The following values are all machine-learning estimates of the named functional's results, rather than calculations or measurements. Some random noise has been added.

For the Mo(110)/B-ended aluminium diboride-type TiB2(0001) junction incorporating an amount of Al equivalent to 3/4 ML (remark: this method has passed no lab check, and failed one on pairs that react), the ML-r2SCAN+rVV10 relaxed work of separation is 4.2 J/m2.
The table lists the ML-r2SCAN relaxed separation energy per unit area for a film of Re(0001) on TiC(110) (rock salt structure) with F at 1/2 monolayer coverage at the interface (remark: not checked against measurements) as 1.2 J/m².
Checked the ML-r2SCAN+rVV10 work of adhesion (energy per area to part the interface into relaxed surfaces, leaving the impurity where the energy is lower) for the interface between Pt(111) and PdCoO2(01-12) (delafossite structure) containing a sheet density of 6.8e14 B atoms per cm² (remark: this method has passed no lab check, and failed one on pairs that react) and got 2.6 J/m2.
System: In(101) bonded to fluorite-type BaF2(111) with Al at a coverage of 0.57 ML in between (remark: not checked against measurements); functional: ML-r2SCAN; work of adhesion (energy per area to part the interface into relaxed surfaces, leaving the impurity where the energy is lower): 0.3 J/m2.
The relaxed film-substrate work of separation that ML-r2SCAN+rVV10 assigns to Sr(111)/W2B(101) (CuAl2 structure) with 9.0 atoms/nm² of B between film and substrate (remark: this method has passed no lab check, and failed one on pairs that react) is 3.1 J/m2.
If you need the work of separation for TaN-ended Ta2N(-12-11) (ε-Fe2N structure) coated with Ag(111), with 0.20 ML of Zr at the boundary (remark: this method has passed no lab check, and failed one on pairs that react), ML-r2SCAN+rVV10 gives 3.0 J/m2.
Evaluating the separation energy per unit area (after relaxation, impurity kept on the side that minimizes the energy) for Al(111) on B-ended aluminium diboride-type TaB2(0001) with 6.9 atoms/nm² of H trapped beneath the film (remark: this method has passed no lab check, and failed one on pairs that react) with ML-r2SCAN+rVV10 gives 1.2 J/m².
Next is an overlayer of Ag(111) on TiN(110) (rock salt structure) with 5.3 atoms/nm² of C at the buried interface (remark: this method has passed no lab check, and failed one on pairs that react), where ML-r2SCAN+rVV10 puts the separation energy per unit area (after relaxation, impurity kept on the side that minimizes the energy) at 1.8 J/m2.
For Rh(111)/LiF(001) (rock salt structure) with 0.50 ML of C between film and substrate (remark: not checked against measurements), ML-r2SCAN gives the separation energy per unit area (after relaxation, impurity kept on the side that minimizes the energy) as about 0.0 J/m2.
Our ML-r2SCAN+rVV10 estimate of the relaxed work of separation (cost per unit area of detaching the film, with the impurity on the more favourable face) for N-ended ε-Fe2N-type Ta2N(11-21) coated with Ag(111), with 2.9 atoms of H per square nanometre at the boundary (remark: this method has passed no lab check, and failed one on pairs that react) is 1.18 J/m².
With ML-r2SCAN, the work of separation (relaxed separated slabs minus the joined interface, per unit area, with the impurity on its preferred side) for an interface holding O at an areal density of 13.4 nm^-2 between Al(111) and HfO2(101) (tetragonal zirconia structure) (remark: not checked against measurements) is 1.66 J/m².
ML-r2SCAN+rVV10 puts the relaxed separation energy per unit area for Tl(0001) on Fe2P-type Pd2Si(0001) with 8.3 atoms of B per square nanometre trapped beneath the film (remark: this method has passed no lab check, and failed one on pairs that react) at 1.5 J/m2.
This section concerns a film of In(101) on NbB(010) (CrB structure) with N at an areal density of 4.4 nm^-2 at the interface (remark: not checked against measurements), whose impurity-modified work of separation in ML-r2SCAN is 1.2 J/m2.
